Neural-network predictions for real and hypothetical materials

Ba2RhGe2 (P-3m1) by ML-r²SCAN → small-sphere absorption in water over the 400–700 nm range 20.5 μm²/μm³